Estimates for ideal, clean interfaces

crystal & theory & remark & ideal work of separation (W$_{sep}$) [J/m^2] \\
\hline
bcc chromium(100) grown on cubic tin telluride (100) & ML-predicted r²SCAN+rVV10 & this method failed a lab check: work of separation & 1.68 \\
bcc tungsten(110) grown on orthorhombic potassium cuprate(III) (110) & ML-predicted r²SCAN+rVV10 & this method failed a lab check: work of separation & 0.44 \\
L12 trinickel silicide (110) grown on cubic silver chloride (110) & ML-predicted r²SCAN+rVV10 & this method failed a lab check: work of separation & 1.95 \\
γ′-Cu$_3$Al(100) grown on orthorhombic gadolinium aluminate (110) & ML-predicted r²SCAN+rVV10 & this method failed a lab check: work of separation & 1.25 \\
cubic thorium mononitride (111) grown on trigonal tantalum hemicarbide (10$\bar{1}$0) & ML-predicted r²SCAN+rVV10 & - & 4.47 \\
I4/mcm CoSn2(101) on Fm-3m DyH2(110) & ML-predicted r²SCAN+rVV10 & - & 1.41 \\
cubic Co$_2$MnSi(111) grown on monoclinic CuAl(001) & ML-predicted r²SCAN+rVV10 & - & 4.05 \\
cubic Nb$_3$Pt(110) grown on bcc molybdenum(110) & ML-predicted r²SCAN+rVV10 & - & 4.82 \\